Calculated results with some random noise added

{"formula": "polar orthorhombic HfO2", "sg": "Pca21", "case": "scandium–vacancy defect pair (Sc_{Hf}–V_{O})", "xc": "approximate hybrid DFT (HSE06)", "association energy (> 0 is attractive) for Sc_{Hf}^- + V_{O}^+ → (Sc_{Hf}-V_{O})^0 [eV]": 0.18}